Estimated by a model fitted to DFT

According to ML-estimated r²SCAN+rVV10, R-3m AgScO2(0001) on I41/a SrWO4(001) has an interfacial work of separation of 0.7 J/m^2.

At the ML-estimated r²SCAN+rVV10 level, P-421c Pd4Se(100) on P63/mmc Ti(0001) shows an interfacial work of separation of 5.4 J/m^2.

At the ML-estimated r²SCAN+rVV10 level, Pnma CaZrO3(010) on Pmmm KAuO2(010) shows an interfacial work of separation of 0.5 J/m^2.

According to ML-estimated r²SCAN+rVV10, a BaPd (010) [Cmcm]/Ta (100) [Im-3m] stack has an interfacial work of separation of 2 J/m^2.

According to ML-estimated r²SCAN+rVV10, a SrMg (110) [Pm-3m]/PtAl (110) [P2_13] stack has an interfacial work of separation of 2.6 J/m^2.

According to ML-estimated r²SCAN+rVV10, a WN (10-10) [P-6m2]/Ta2B (001) [I4/mcm] stack has an interfacial work of separation of 4.2 J/m^2.

At the ML-estimated r²SCAN+rVV10 level, the Sn (100)/ThO2 (111) interface (remark: this method failed a lab check: a work of adhesion's change between two substrates) shows an interfacial work of separation of 0.5 J/m^2.

At the ML-estimated r²SCAN+rVV10 level, an AlF3 (01-12) [R-3c]/LiZnN (110) [F-43m] stack shows an interfacial work of separation of 0.9 J/m^2.